Machine-learning estimates, not calculations

HfO2 (Pca21), Cd on Hf's site next to N on O's site
functional: ML-predicted hybrid DFT (HSE06)
remark: shallow levels aren't counted
transition level above valence band (+1/0): 2.29 eV